Crystal  Theory  Remark  Mean bond distance [Å]
amorphous Ta92La8 oxide  ML-r2SCAN+rVV10  a learned potential made the glass  2.02
amorphous Si71Al23Na6 oxide  ML-r2SCAN+rVV10  a learned potential made the glass  1.73
melt-quenched amorphous Ga24.9Zn8Ge7.2O59.8  ML-r2SCAN+rVV10  a learned potential made the glass  1.89
amorphous Ge15S35Sb20Zn30  ML-r2SCAN+rVV10  a learned potential made the glass  2.47
amorphous iron-cobalt-aluminum-boron (56 at.% Fe, 31 at.% Co, 6 at.% Al and 7 at.% B)  ML-DFT (r2SCAN)  a learned potential made the glass  2.53
melt-quenched amorphous silver-silicon-sulfur (16 at.% Ag, 25 at.% Si and 59 at.% S)  ML-r2SCAN+rVV10  a learned potential made the glass  2.33
amorphous Ba88Zn12 oxide  ML-r2SCAN+rVV10  a learned potential made the glass  2.62
a-Nb9B (mass density 2.338 g cm⁻³)  ML-r2SCAN+rVV10  a learned potential made the glass  2.54
melt-quenched amorphous Sn18.2In13.9Ge3.6O64.3  ML-r2SCAN+rVV10  a learned potential made the glass  2.08
amorphous Nb51Se49  ML-r2SCAN+rVV10  a learned potential made the glass  2.67
amorphous Al56Sr28Ni16 oxide  ML-r2SCAN+rVV10  a learned potential made the glass  2.14
melt-quenched amorphous SiC1.706N0.235 (mass density 2.118 g cm⁻³)  ML-r2SCAN+rVV10  a learned potential made the glass  1.77
amorphous cobalt-niobium-boron-phosphorus (48 at.% Co, 16 at.% Nb, 21 at.% B and 15 at.% P)  ML-DFT (r2SCAN)  a learned potential made the glass  2.45
amorphous Ga46Sn31As23 oxide  ML-r2SCAN+rVV10  a learned potential made the glass  1.94
melt-quenched amorphous Si23.7Zn14.5O61.8  ML-r2SCAN+rVV10  a learned potential made the glass  1.76
melt-quenched amorphous silicon-selenium-sulfur (44 at.% Si, 50 at.% Se and 6 at.% S)  ML-r2SCAN+rVV10  a learned potential made the glass  2.30